Formula  Symmetry  System  Theory  Result
TiMn12Al2Ni3Hg  P-3m1  (01-12) surface  an ML model of the study of adsorption in HSE06+D4 (starting from r2SCAN's structures)  HSE06-D4 E_ad of N -2.1 eV
AlSiTe4S9  P-31m, no. 162  -  ML-r2SCAN+rVV10  shear modulus 13 GPa
Cu2O3  R-3  -  ML-r2SCAN  hole effective mass 3 m_e
WHf2Se2O4  P-6m2, no. 187  -  ML-r2SCAN+rVV10  hole effective mass 0.7 m_e